ML estimates.

[ML-r²SCAN+rVV10] In7BAs8S32 (space group P-4), at 300 K: isotopically pure lattice thermal conductivity = 1.18 W m⁻¹ K⁻¹